Estimated by a model fitted to DFT

According to ML-predicted HSE06, a nitrogen–tungsten defect pair (N_i–W_Hf) in monoclinic ordered Hf0.5Zr0.5O2 in Pc (alloy in an ordered configuration) (remark: shallow levels aren't counted) has an E(1-/2-) - E_VBM of 4.85 eV. According to ML-estimated HSE06, a tellurium–indium defect pair (Te_O–In_Zn) in ZnO (remark: shallow levels aren't counted) has an E(2+/1+) - E_VBM of 0.01 eV. According to ML-HSE06, a copper–silicon defect pair (Cu_i–Si_W) in tungstenite (WS2) in P63/mmc has a binding energy Eb (Fermi level at the valence band maximum, energy released on pairing) of 0.61 eV. According to ML-estimated HSE06, Y on Ga's site next to interstitial O in wurtzite GaN in P63mc (remark: shallow levels aren't counted) has an E_CBM - E(1+/0) of 2.83 eV.